Estimates for ideal, clean interfaces

Calculations on a PtP₂(110) [Pa3̄]/Gd₃BiO₃(100) [C2/m] junction with ML-r2SCAN+rVV10 yield a work of separation of 1.61 J/m².